cubic Li4GaSb2Rh in No. 216 / ML-DFT (r2SCAN) / unscreened plasma energy of the conduction electrons 4.76 eV
triclinic Cs6Na3Cr2FeF18 in No. 2 / ML-DFT (r2SCAN) / energy of the next conduction band above the lowest one 0.07 eV
triclinic C26H10As4Se4 in No. 2 / ML-r2SCAN+rVV10 / energy of the next conduction band above the lowest one 0.42 eV
orthorhombic Ca2OTe in No. 36 / ML-DFT (r2SCAN) / largest longitudinal piezoelectric voltage constant 137 mV m/N